Values estimated by a neural network:

We ran ML-r2SCAN+rVV10 on Ga2Sn2O7 (space group P21/c) and found that its electron density of states mass is 0.29 m_e.
We ran ML-r2SCAN+rVV10 on ClF (space group #63) and found that its electron density of states mass is 3.6 m_e.
We ran ML-r2SCAN+U+rVV10 on LiVCl4 (space group P-1) and found that its electron density of states mass is 9.1 m_e.
When V₂CaGeO₈ (space group #12) is calculated with ML-DFT-r2SCAN, the electron density of states mass is 5.7 m_e.